Calculated results with some random noise added

| formula | symmetry | case | functional | remark | result |
|---|---|---|---|---|---|
| zinc-blende Si0.5Ge0.5 | - | Sn(Ge)-V(Si) complex, ordered alloy structure | approximate hybrid DFT (HSE06) | - | transition level above valence band (-1/-2) 0.67 eV |
| wurtzite zinc oxide | P63mc, #186 | Cu(Zn)-F(O) complex | approximate hybrid DFT (HSE06) | - | binding energy (positive if they attract) (between neutral defects) 0.19 eV |
| α-alumina | R-3c, #167 | Cl(O)-Mg(Al) complex | approximate hybrid DFT (HSE06) | the host may rearrange around Cl_O(-1) | binding energy (positive if they attract) (Fermi level at the conduction band's bottom) -0.08 eV |
| HfO2 | P21/c | In migration by the vacancy mechanism, monoclinic, on Hf's site, paired with a vacancy of Hf, charge -5 | approximate DFT (r2SCAN) | The guest and the vacancy have formal charges of one sign, so they may repel, and be kept together only by the definition | migration barrier (along [0 0 1]) 2.63 eV |